Machine-learning estimates, not calculations

According to surrogate r2SCAN+rVV10, Ni5Ge3(110) [C2] covered by Lu(10-10) [P63/mmc] has a work of separation of 4 J/m^2.
At the surrogate r2SCAN+rVV10 level, Fd-3m LaNi2(100) on I4/mmm TiGa3(001) shows a work of separation of 3.2 J/m^2.